{"formula": "indium tellurate", "sg": "P321", "case": "Sn(In) center, in the growth limit that most favours this defect", "xc": "ML-r2SCAN with HSE06 band edges", "remark": "further charges may be stable", "formation energy with Fermi level in mid gap [eV]": -1.14}
{"formula": "barium titanium oxide", "sg": "R-3", "case": "Pm(Ba) center", "xc": "an ML model of the study of a defect (r2SCAN, against HSE06's band edges)", "remark": "further charges may be stable", "defect's formation energy in mid-gap, under the growth that favours it [eV]": -1.20}
{"formula": "1L-PbI2 on a Pd(100) electrode", "xc": "ML-r2SCAN+rVV10", "unrelaxed work of separation [J/m²]": 1.61}
{"formula": "amorphous Te84Ag12Ge4", "xc": "ML-r2SCAN with HSE06's shift", "remark": "a learned potential made the glass; this method failed a lab check", "estimated Tauc gap [eV]": 0.34}
{"formula": "Ag3As2K2Rb", "sg": "R-3m", "xc": "ML-DFT-HSE06", "estimated band gap [eV]": 1.73}
{"formula": "amorphous Al2O3-ZrO2-CaO (molar ratio 29.9:35.1:35.1)", "xc": "ML-DFT-r2SCAN", "remark": "a learned potential made the glass", "static dielectric constant": 13.3}
{"formula": "BaErCuTe3", "sg": "Cmcm", "xc": "ML-r2SCAN+rVV10", "electron effective mass [m_e]": 0.46}
{"formula": "AgCuIr (112) surface", "sg": "P4/nmm", "xc": "ML-DFT-r2SCAN", "work function [eV]": 4.79}
{"formula": "CuGaAl2O5", "sg": "Pmn21", "xc": "ML-DFT-r2SCAN", "static dielectric constant": 10.0}
{"formula": "amorphous Zr65Hf23La8Ti4 oxide", "xc": "ML-r2SCAN with HSE06's shift", "remark": "a learned potential made the glass; this method failed a lab check", "estimated Tauc gap [eV]": 4.84}
{"formula": "MoO(PO4)", "sg": "P2", "xc": "ML-DFT-r2SCAN", "electronic permittivity": 3.99}
{"formula": "PSe2", "sg": "Pnma", "xc": "ML-r2SCAN+rVV10", "estimated band gap [eV]": 0.74}
{"formula": "Mg14O16SrV", "sg": "Pmmm", "xc": "ML-r2SCAN+U", "electron effective mass [m_e]": 0.37}
{"formula": "amorphous Ga2O3-In2O3-GeO2-SnO2 (molar ratio 30.4:29.6:24:16)", "xc": "ML-r2SCAN+rVV10", "remark": "a learned potential made the glass", "density [g/cm³]": 5.92}
{"formula": "HgZn3Se4", "sg": "Pmn21", "case": "Au on Zn's site", "xc": "ML-r2SCAN+rVV10 with HSE06 band edges", "remark": "further charges may be stable", "transition level above valence band (0/-1) [eV]": 0.65}
{"formula": "Bi4PtRh", "sg": "Fddd", "xc": "ML-PBEsol with spin–orbit coupling", "resistivity at 300 K [μΩ cm]": 55}